| Compound | Space group | Method | Real refractive index (589 nm) |
|---|---|---|---|
| C10Cl14N2O3 | P-1 | ML-r2SCAN+rVV10 shifted to the HSE06 gap | 1.82 |
| K12MgCd2Sb6 | P-1 | ML-r2SCAN+rVV10 shifted to the HSE06 gap | 3.48 |
| Y4Ga2Si3Br2Cl4 | P-3m1 | ML-r2SCAN+rVV10 shifted to the HSE06 gap | 2.99 |
| CeCsSe2 | R-3m | ML-r2SCAN+rVV10 shifted to the HSE06 gap | 2.15 |
| SrLuCuSe3 | Pnma | ML-r2SCAN+rVV10 shifted to the HSE06 gap | 2.77 |
| Bi3Ca3Gd3MoO18W2 | C2/m | ML-r2SCAN shifted to the HSE06 gap | 2.38 |
| Ge2LuO6Sb | Fm-3m | ML-r2SCAN shifted to the HSE06 gap | 2.38 |
| Cd8CsRb3Sb12Sr8 | Pnma | ML-r2SCAN+rVV10 shifted to the HSE06 gap | 4.03 |
| CoCs2H6Na | P-3m1 | ML-r2SCAN shifted to the HSE06 gap | 1.74 |
| Ag4W3UO14 | P42/mmc | ML-r2SCAN shifted to the HSE06 gap | 2.52 |
| Al2Br2SSe | Cm | ML-r2SCAN+rVV10 shifted to the HSE06 gap | 2.04 |
| Li3Si2Te6U | Imm2 | ML-r2SCAN+rVV10 shifted to the HSE06 gap | 3.23 |
| O5Y2Zr | P2_1/c | ML-r2SCAN shifted to the HSE06 gap | 2.06 |
| AlF14Li6Pa | P6_3mc | ML-r2SCAN shifted to the HSE06 gap | 1.47 |
| FeRuTe4 | P2/m | ML-r2SCAN shifted to the HSE06 gap | 5.16 |
| I6Sn2V | P2_1/c | ML-r2SCAN+U+rVV10 shifted to the HSE06 gap | 2.70 |